Predictions of a model fitted to DFT for possibly hypothetical materials (not first-principles results).

When single-layer ZrSe₂ contacted by Ir (100) is calculated with ML-r2SCAN+rVV10, the unrelaxed work of separation W_sep is 1.80 J/m2.
We ran ML-r2SCAN+rVV10 on single-layer ZrNCl contacted by TaSe₂ and found that its unrelaxed work of separation W_sep is 0.23 J/m2.
When single-layer PdSe₂ contacted by Sn (100) is calculated with ML-r2SCAN+rVV10, the unrelaxed work of separation W_sep is 0.55 J/m2.
When single-layer TiS₃ contacted by TaC (100) is calculated with ML-r2SCAN+rVV10, the unrelaxed work of separation W_sep is 0.99 J/m2.
When single-layer HfSe₂ contacted by IrTe₂ is calculated with ML-r2SCAN+rVV10, the unrelaxed work of separation W_sep is 0.28 J/m2.
We ran ML-r2SCAN+rVV10 on single-layer SnS₂ contacted by CuZn (110) and found that its unrelaxed work of separation W_sep is 4.73 J/m2.
When monolayer α-In2Se3 (octahedral In down) on Ti2CCl2 is calculated with ML-r2SCAN+rVV10, the unrelaxed work of separation W_sep is 0.24 J/m2.
We ran ML-r2SCAN+rVV10 on single-layer PtTe₂ contacted by V (110) and found that its unrelaxed work of separation W_sep is 2.19 J/m2.
When single-layer GaS contacted by Al (110) is calculated with ML-r2SCAN+rVV10, the unrelaxed work of separation W_sep is 0.32 J/m2.
When single-layer ZrSe₂ contacted by Rh (100) is calculated with ML-r2SCAN+rVV10, the unrelaxed work of separation W_sep is 1.70 J/m2.
When single-layer α-In₂Se₃ (octahedral In down) contacted by Au (110) is calculated with ML-r2SCAN+rVV10, the unrelaxed work of separation W_sep is 0.87 J/m2.
We ran ML-r2SCAN+rVV10 on monolayer PdSe2 on Ta2Se and found that its unrelaxed work of separation W_sep is 0.37 J/m2.
When single-layer α-In₂Se₃ (tetrahedral In down) contacted by Sb (0001) is calculated with ML-r2SCAN+rVV10, the unrelaxed work of separation W_sep is 0.22 J/m2.
We ran ML-r2SCAN+rVV10 on single-layer ZrSe₂ contacted by PtTe and found that its unrelaxed work of separation W_sep is 0.30 J/m2.
When monolayer WSSe (S side down) on Os(0001) is calculated with ML-r2SCAN+rVV10, the unrelaxed work of separation W_sep is 1.36 J/m2.
We ran ML-r2SCAN+rVV10 on single-layer Sb₂Te₃ contacted by Td-MoTe₂ and found that its unrelaxed work of separation W_sep is 0.27 J/m2.
When single-layer SnO contacted by AuAl₂ (111) is calculated with ML-r2SCAN+rVV10, the unrelaxed work of separation W_sep is 0.81 J/m2.
We ran ML-r2SCAN+rVV10 on single-layer α-In₂Se₃ (tetrahedral In down) contacted by Mg (101̄0) and found that its unrelaxed work of separation W_sep is 1.10 J/m2.
When single-layer MoS₂ contacted by NbSe₂ is calculated with ML-r2SCAN+rVV10, the unrelaxed work of separation W_sep is 0.30 J/m2.
When single-layer MoTe₂ contacted by VN (100) is calculated with ML-r2SCAN+rVV10, the unrelaxed work of separation W_sep is 0.61 J/m2.
We ran ML-r2SCAN+rVV10 on single-layer PdS₂ contacted by ZrN (100) and found that its unrelaxed work of separation W_sep is 2.77 J/m2.
When single-layer PtS₂ contacted by Ir (111) is calculated with ML-r2SCAN+rVV10, the unrelaxed work of separation W_sep is 1.78 J/m2.
We ran ML-r2SCAN+rVV10 on single-layer WSSe (Se side down) contacted by TiN (100) and found that its unrelaxed work of separation W_sep is 0.55 J/m2.